Neural-network predictions for real and hypothetical materials (not first-principles results).

ML-r2SCAN+U run on Cu2ZnO3 (Pmmn) finished: electron band mass = 3.7 m₀
ML-r²SCAN run on PtCr2O8 (C2/m) (remark: without LO-TO splitting) finished: maximum zone-center phonon frequency (no LO-TO splitting) = 1033 cm⁻¹
ML-r²SCAN run on Sr2Pa3SbO12 (P2_1) finished: effective mass (holes) = 3.4 m₀
ML-r2SCAN+D4 run on Sc2Be4Ni7Te2 (R32), (10-14) surface plane finished: surface energy per unit area = 1.37 J m-2
ML-r2SCAN+rVV10 with HSE06 band edges run on NiSi2 (111)/1L PdSe2 junction (remark: this method failed a lab check) finished: n-type Schottky barrier = 0.98 eV
ML-r²SCAN run on YFeSi (Pnma), neutral Va_Si defect, Si-rich limit finished: ΔEf = 3.20 eV
ML-r2SCAN+rVV10 run on RbSc2F7 (Cmmm) finished: G = 41.5 GPa
ML-HSE06 run on YSc3Se6 (P2_1/m), Mg_Sc defect (remark: further charges may be stable) finished: E(0/-1) - E_VBM = 0.00 eV
ML-r2SCAN+rVV10 run on KAgAl2Cl8 (R-3), temperature: 300 finished: r2SCAN-BTE orientationally averaged lattice thermal conductivity at room temperature in the isotopically pure limit = 0.39 W/m·K
an ML model of a dielectric-dependent hybrid + spin-orbit coupling run on PbSnO3/KTaO3 heterostructure, (001) orientation, at the in-plane lattice constant of SrHfO3 (remark: this method failed a lab check) finished: CBO (KTaO3 − PbSnO3) = 0.12 eV
ML-RPBE run on Nb4GaC2 (Cmcm), (130) surface finished: RPBE adsorption energy of H = -1.18 eV
ML-r²SCAN run on In4Al11 (P-1) finished: estimated E_gap = 0.00 eV
ML-r2SCAN with HSE06 band edges run on TiCr2/Ga2AsP (001) Schottky junction (remark: this method failed a lab check) finished: n-type Schottky barrier = 0.96 eV
ML-r²SCAN run on Mg2AuN (R-3m) finished: estimated E_gap = 0.00 eV
ML-r2SCAN+rVV10 run on Pt (111)–MoB2 (01−12) (rhombohedral MoB2 structure) interface (remark: this method failed a lab check) finished: work of separation W_sep = 4.16 J m-2
ML-r²SCAN run on TaNbN3 (Pmmn), neutral Va_N defect, N-rich limit finished: ΔEf = 1.68 eV